Estimates for ideal, clean interfaces

With estimated r2SCAN+rVV10, we obtain for cubic PtAl (111) on cubic calcium (111) an interfacial work of separation of 3.18 J/m². Calculations on cubic TiRu (110) on hexagonal Nb<sub>4</sub>AlC<sub>3</sub> (0001) with estimated r2SCAN+rVV10 yield an interfacial work of separation of 4.92 J/m². With estimated r2SCAN+rVV10, we obtain for tetragonal molybdenum dioxide (100) on monoclinic Ta<sub>2</sub>Te<sub>3</sub> (20-1) an interfacial work of separation of 0.33 J/m². With estimated r2SCAN+rVV10, we obtain for I4/mmm MoSi2(101) on Cmcm InVO4(010) (remark: this method failed a lab check: work of separation) an interfacial work of separation of 1.72 J/m². With estimated r2SCAN+rVV10, we obtain for tetragonal titanium trialuminide (001) on wurtz-stannite Cu<sub>2</sub>MgSiS<sub>4</sub> (010) (remark: this method failed a lab check: work of separation) an interfacial work of separation of 1.49 J/m². Calculations on NaCl-type ThGe (100) on cubic LaMg (110) with estimated r2SCAN+rVV10 yield an interfacial work of separation of 1.72 J/m². Calculations on orthorhombic titanium digermanide (111) on hexagonal technetium (0001) with estimated r2SCAN+rVV10 yield an interfacial work of separation of 3.33 J/m². With estimated r2SCAN+rVV10, we obtain for CsCl-type PrCd (111) on delafossite PtCoO<sub>2</sub> (0001) an interfacial work of separation of 4.72 J/m². Calculations on strontium (001) on Co-terminated FeSi-structured cobalt monosilicide (111) with estimated r2SCAN+rVV10 (remark: this method has passed no lab check, and failed one on pairs that react) yield an interfacial work of separation of 1.95 J/m². Calculations on yttrium (0001) on rhombohedral MoB2-structured molybdenum diboride (10−14) with estimated r2SCAN+rVV10 (remark: this method has passed no lab check, and failed one on pairs that react) yield an interfacial work of separation of 3.62 J/m². Calculations on Sn(100) on Al-ended Ta2AlC(0001) (211 MAX structure) with estimated r2SCAN+rVV10 (remark: this method has passed no lab check, and failed one on pairs that react) yield an interfacial work of separation of 1.82 J/m². With estimated r2SCAN+rVV10, we obtain for fcc platinum (110) on orthorhombic ZrGeTe<sub>4</sub> (010) (remark: this method failed a lab check: work of separation) an interfacial work of separation of 1.98 J/m².